Estimates for ideal, clean interfaces

At the surrogate r2SCAN+rVV10 level, the MoSi2(001) (I4/mmm)/LiBr(100) (Fm-3m) interface (remark: this method failed a lab check: work of separation) shows a work of separation of 0.34 J/m^2.

At the surrogate r2SCAN+rVV10 level, the VB(010) (Cmcm)/AgInS2(110) (I-42d) interface (remark: this method failed a lab check: work of separation) shows a work of separation of 2.5 J/m^2.

At the surrogate r2SCAN+rVV10 level, Im-3m Li(110) on Fm-3m Rh(110) shows a work of separation of 3.28 J/m^2.

According to surrogate r2SCAN+rVV10, the Mo2C(010) (Pbcn)/TaSi2(10-11) (P6_422) interface has a work of separation of 4.15 J/m^2.